# Learned estimates of DFT results

Crystal & Symmetry & Case & Method & Remark & Result \\
\hline
Sr$_{5}$OS$_{4}$ & I4 & - & ML-DD-r²SCANH with spin-orbit coupling & - & predicted band gap 4.65 eV \\
K3Sb & Fm-3m & Sr on K's site & ML-HSE06 & further charges may be stable & transition level above valence band (+1/0) 1.49 eV \\
Th$_{2}$MnGe$_{2}$N$_{8}$ & R3m & (01$\bar{1}$5) face & ML-r²SCAN+rVV10 & - & ionization energy 4.51 eV \\
Co$_{7}$Ga(AsO$_{4}$)$_{8}$ & I$\bar{4}$2m & (112) face & ML-r²SCAN & - & surface energy 0.75 J/m² \\
Sc$_{6}$N & P$\bar{3}$1m & (20$\bar{2}$1) face & ML-r²SCAN & - & surface energy 1.32 J/m² \\
Sc2GeSe & Cmcm & (150) surface & ML-r²SCAN & - & work function 3.59 eV \\
cubic O6 Pb2 Ra1 Sr1 & #225 & - & ML-r²SCAN & - & formation energy -1.86 eV per atom \\
C5H2F4N2 & P21/c & (30-2) surface, from the bulk band edges & ML-HSE06 & - & ionization energy 7.52 eV \\
Ca$_{3}$AsN(110) (Pnma) grown on dicalcium germanide (100) (Pnma) & - & - & ML-r²SCAN+rVV10 with HSE06 band edges & - & valence offset (film less substrate) -0.59 eV \\
NbOsZn & Pnma & (112) surface & ML-r²SCAN & - & work function 4.52 eV \\
CaCrF$_{5}$ & Immm & - & ML-r²SCAN+U & without LO-TO splitting & highest zone-center phonon 638 cm⁻¹ \\
BaCrNF5 & P21 & - & ML-HSE06 & without LO-TO splitting & highest zone-center phonon 1322 cm⁻¹ \\